Estimated by a model fitted to DFT

- Pmmn RuB₂ (100) covered by Pnma Nb₂C (100): estimated r2SCAN+rVV10 work of separation 3.69 J/m²
- I-42d CuInS₂ (110) covered by Fm-3m CoSi₂ (110): estimated r2SCAN+rVV10 (remark: this method failed a lab check: work of separation) work of separation 1.7 J/m²